# Approximate values from a learned model for possibly hypothetical materials

Paired Ge-on-V and V-on-Ge antisites in V5Ge3 [I4/mcm] (charge: 0) was studied in ML-r²SCAN, where its E_f (close antisite pair) equals 2.89 eV.

Within ML-r²SCAN, Ca and Lu on each other's sites in Ca3Lu2O6 [I4/mmm] (charge: 0) is found to have an E_f (close antisite pair) of 0.66 eV.

Paired Cu-on-Hg and Hg-on-Cu antisites in Cu5HgO6 [C2/m] (charge: 0) was studied in ML-r²SCAN, where its E_f (close antisite pair) equals 0.63 eV.

Fe and Si on each other's sites in Li3Fe2Si3O12 [Ia-3d] (charge: 0) was studied in ML-r²SCAN, where its E_f (close antisite pair) equals 1.36 eV.

Paired Au-on-Sn and Sn-on-Au antisites in SnAu2Lu2 [P4_2/mnm] (charge: 0) was studied in ML-r²SCAN, where its E_f (close antisite pair) equals 1.47 eV.

Si and Nb on each other's sites in Nb7Si4Ni4 [Immm] (charge: 0) was studied in ML-r²SCAN, where its E_f (close antisite pair) equals 2.47 eV.

Within ML-r²SCAN, paired Te-on-Hf and Hf-on-Te antisites in Hf2Te [Pn-3m] (charge: 0) is found to have an E_f (close antisite pair) of 2.76 eV.

Paired Ca-on-Bi and Bi-on-Ca antisites in BiCa3Te [Cmce] (charge: 0) was studied in ML-r2SCAN+rVV10, where its E_f (close antisite pair) equals 3.91 eV.

Within ML-r²SCAN, paired As-on-Mn and Mn-on-As antisites in dimanganese arsenide [P4/nmm] (charge: 0) is found to have an E_f (close antisite pair) of 2.95 eV.

Paired Al-on-Co and Co-on-Al antisites in AlCo2Sc3 [P-3m1] (charge: 0) was studied in ML-r²SCAN, where its E_f (close antisite pair) equals 0.20 eV.

Within ML-r²SCAN, Hf and Mn on each other's sites in Cu2MnHfS4 [I-42m] (charge: 0) is found to have an E_f (close antisite pair) of 1.41 eV.

Paired Mo-on-Cd and Cd-on-Mo antisites in cadmium telluromolybdate [Cm] (charge: 0) was studied in ML-r²SCAN, where its E_f (close antisite pair) equals 3.32 eV.

Within ML-r²SCAN, paired Zr-on-Pd and Pd-on-Zr antisites in RuPd7Zr12 [P4/nmm] (charge: 0) is found to have an E_f (close antisite pair) of 1.17 eV.

Y and Ni on each other's sites in Mg2NiY [Fm-3m] (charge: 0) was studied in ML-r²SCAN, where its E_f (close antisite pair) equals 2.42 eV.

Paired Sc-on-Ge and Ge-on-Sc antisites in scandium digermanate [C2/m] (charge: 0) was studied in ML-r²SCAN, where its E_f (close antisite pair) equals 2.22 eV.

Within ML-r²SCAN, paired Pd-on-Ag and Ag-on-Pd antisites in PtPd3Ag2 [Pa-3] (charge: 0) is found to have an E_f (close antisite pair) of 0.11 eV.

Within ML-r²SCAN, Co and Ta on each other's sites in TaCo2 [I4/mmm] (charge: 0) is found to have an E_f (close antisite pair) of 1.70 eV.

Within ML-r²SCAN, paired Mg-on-Mo and Mo-on-Mg antisites in magnesium dimolybdate [P2_1/c] (charge: 0) is found to have an E_f (close antisite pair) of 4.83 eV.

Within ML-r2SCAN+rVV10, Ge and Be on each other's sites in Be4Ge8SbP7 [P2/m] (charge: 0) is found to have an E_f (close antisite pair) of 1.05 eV.

Paired La-on-Pt and Pt-on-La antisites in Ga5Pt2La [Immm] (charge: 0) was studied in ML-r²SCAN, where its E_f (close antisite pair) equals 4.28 eV.

Within ML-r²SCAN, paired Ir-on-Ga and Ga-on-Ir antisites in Ga4Ir3 [C2/m] (charge: 0) is found to have an E_f (close antisite pair) of 1.62 eV.

Within ML-r²SCAN, paired Ca-on-As and As-on-Ca antisites in Ca2SrAs2 [P-3m1] (charge: 0) is found to have an E_f (close antisite pair) of 5.68 eV.

Al and La on each other's sites in Y3La2Al3O12 [Ia-3d] (charge: 0) was studied in ML-r²SCAN, where its E_f (close antisite pair) equals 3.26 eV.

Paired Ge-on-Ir and Ir-on-Ge antisites in Ir2YGe2 [I4/mmm] (charge: 0) was studied in ML-r²SCAN, where its E_f (close antisite pair) equals 2.83 eV.